ML-r2SCAN+rVV10 with HSE06 band edges gives an antimony vacancy in Ga2 In2 P1 Sb3 (Pca2₁, #29) (remark: further charges may be stable) a (+1/0) thermodynamic transition level above the valence band edge of 0.24 eV.

ML-r2SCAN with HSE06 band edges predicts that a nickel dopant on a fluorine site in Ba2 C2 F3 O6 Y1 (Pbcn, #60) (remark: further charges may be stable) has a (+1/0) thermodynamic transition level above the valence band edge of 3.25 eV.

ML-HSE gives a palladium antisite on the selenium site in Be1 Pd4 Se5 (I4̄, #82) (remark: further charges may be stable) a (+1/0) thermodynamic transition level above the valence band edge of 0.38 eV.

ML-r2SCAN+rVV10 with HSE06 band edges gives a chlorine dopant on a sulfur site in P2 Pd3 S8 (P3̄m1, #164) (remark: further charges may be stable) a (+1/0) thermodynamic transition level above the valence band edge of 1.90 eV.

ML-r2SCAN with HSE06 band edges gives a lanthanum dopant on an yttrium site in O3 Y2 (P3̄m1, #164) (remark: further charges may be stable) a (+1/0) thermodynamic transition level above the valence band edge of 0.50 eV.

ML-DD-RSH-CAM predicts that Co on Cu's site in CuBSe2 (I-42d) (remark: further charges may be stable) has a (+1/0) thermodynamic transition level above the valence band edge of 1.56 eV.

ML-HSE gives Ba on Cs's site in Cs2US4 (I4/mmm) (remark: further charges may be stable) a (+1/0) thermodynamic transition level above the valence band edge of 1.21 eV.

ML-r2SCAN+rVV10 with HSE06 band edges predicts that a cobalt dopant on a scandium site in La1 N3 Sc2 (P1, #1) (remark: further charges may be stable) has a (+1/0) thermodynamic transition level above the valence band edge of 0.53 eV.

ML-HSE predicts that F on O's site in Ca2Tl2O5 (C2/m) (remark: further charges may be stable) has a (+1/0) thermodynamic transition level above the valence band edge of 1.96 eV.

ML-r2SCAN with HSE06 band edges predicts that a bromine dopant on a sulfur site in S1 Zn1 (P4₂/m, #84) (remark: further charges may be stable) has a (+1/0) thermodynamic transition level above the valence band edge of 3.20 eV.

ML-r2SCAN+rVV10 with HSE06 band edges predicts that interstitial copper in Cu2 Sc2 Se3 Te1 (Cm, #8) (remark: further charges may be stable) has a (+1/0) thermodynamic transition level above the valence band edge of 1.07 eV.

ML-HSE gives a molybdenum dopant on a vanadium site in O7 Sr2 V2 (C2/m, #12) (remark: further charges may be stable) a (+1/0) thermodynamic transition level above the valence band edge of 3.81 eV.

ML-HSE predicts that Ca on B's site in Li2Ca3ZrB2N6 (P-1) (remark: further charges may be stable) has a (+1/0) thermodynamic transition level above the valence band edge of 0.76 eV.

ML-r2SCAN with HSE06 band edges predicts that a lanthanum dopant on a barium site in Ba1 Mo3 O10 (P2₁/c, #14) (remark: further charges may be stable) has a (+1/0) thermodynamic transition level above the valence band edge of 3.26 eV.

ML-HSE predicts that Fe on Zr's site in Zr2WS4(SbS4)2 (Pbcn) (remark: further charges may be stable) has a (+1/0) thermodynamic transition level above the valence band edge of 0.01 eV.

ML-DD-RSH-CAM predicts that a selenium antisite on the aluminum site in Al4 Ba1 Se7 (Pmn2₁, #31) (remark: further charges may be stable) has a (+1/0) thermodynamic transition level above the valence band edge of 1.14 eV.